Machine-learning estimates, not calculations

Calculations on P63/mmc Ru(10-11) grown on Pm-3m YMg(110) with ML-predicted r2SCAN+rVV10 yield a work of separation of 3.66 J/m². Calculations on I4/mcm KInTe2(110) on Fm-3m NiO(100) with ML-predicted r2SCAN+rVV10 yield a work of separation of 0.57 J/m².